Estimated by a model fitted to DFT

compound	method	remark	W_sep [J m-2]
ThNi₂ (101̄0) covered by Cu₃Al (100)	ML-estimated r2SCAN+rVV10	-	3.2
Sr (001)/Li₂SiO₃ (100)	ML-estimated r2SCAN+rVV10	this method failed a lab check: a work of adhesion's change between two substrates	0.3